Surrogate-model predictions

{"compound": "Pm3̄m YB₆ (111) deposited on P4₁2₁2 SiO₂ (101)", "method": "ML-estimated r2SCAN+rVV10", "remark": "this method failed a lab check: work of separation", "separation work [J m⁻²]": 2.2}
{"compound": "Pm3̄m MgAg (110) deposited on P2₁/m HfTe₃ (001)", "method": "ML-estimated r2SCAN+rVV10", "separation work [J m⁻²]": 0.98}